BiCuTi₃ (space group No. 129) was studied in ML-r²SCAN, where its ħω_p equals 2.87 eV.

Within ML-r²SCAN, Mn₂YS₄ (space group No. 227) is found to have a modulus of elasticity in shear of 12.7 GPa.

silicon bismuth hafnium oxide glass (Si₀.₄₈Bi₀.₃₈Hf₀.₁₄O₁.₈₁) was studied in ML-r2SCAN+rVV10 (remark: a learned potential made the glass), where its gravimetric density equals 5.90 g cm⁻³.

RuO₂ (110)/ML PbI₂ was studied in ML-r2SCAN+rVV10, where its unrelaxed work of separation W_sep equals 0.29 J m⁻².

Within ML-r2SCAN+rVV10, cubic InSb (110) on a HfO₂ (100) [Pca2₁] substrate, fit 2 (remark: this method failed a lab check) is found to have a work per unit area to separate the interface into two free surfaces of 0.43 J m⁻².

the interface of InAs with GaAs₁₋ₓPₓ (x = 0.1875) on GaAs(001) was studied in ML-HSE06 + SOC (remark: this method failed a lab check), where its electron barrier from InAs into GaAs₀.₈₁₂₅P₀.₁₈₇₅ equals 0.69 eV.

Zn₂TeSe (space group No. 8) was studied in ML-r2SCAN and r2SCAN+rVV10, where its low-frequency dielectric constant equals 10.0.

Al on Hf's site in Ba3HfF10 (space group Cmcm) was studied in ML-r2SCAN with HSE06 band edges (remark: further charges may be stable), where its (-1/0) charge transition level above the VBM equals 3.29 eV.

amorphous Al₂O₃ with a crystalline MoTiC₂ metal gate, interfacial oxygen 4.5 nm⁻² was studied in ML-r²SCAN (remark: a learned potential made the glass), where its unrelaxed work of separation equals 2.30 J m⁻².

Within ML-PBEsol, MnHfAs₂ (space group No. 164) is found to have a bulk modulus B of 115 GPa.

aluminum titanium tantalum oxide glass (Al₀.₃₇Ti₀.₃₅Ta₀.₂₈O₁.₉₅₅) was studied in ML-r2SCAN+rVV10 (remark: a learned potential made the glass), where its energy of formation equals -3.17 eV/atom.

tetragonal CaGeN₂ (100) with an orthorhombic Sb₂S₃ (100) overlayer was studied in ML-r2SCAN+rVV10 with HSE06 band edges, where its hole barrier from Sb₂S₃ into CaGeN₂ equals 0.55 eV.